Machine-learning estimates, not calculations

Crystal  Symmetry  System  Method  Result
zinc-blende SiGe  F-43m, No. 216  boron–iodine defect pair (B_Si–I_Ge), ordered arrangement of the alloy atoms  ML-HSE06 hybrid DFT  pairing energy for neutral pair from neutral constituents (isolated defects minus complex) 1.83 eV
Ga2O3  C2/m  Sb migration by the vacancy mechanism, β-phase, on Ga's site, paired with a vacancy of Ga, charge -1  ML-predicted r2SCAN meta-GGA  migration barrier 3 eV